crystal  space group  theory  conduction-band effective mass [m₀]
BaYCuCoO5  #129  ML-r2SCAN+U  1.09
Li7Zr2O9  #14  ML-r2SCAN+rVV10  6.2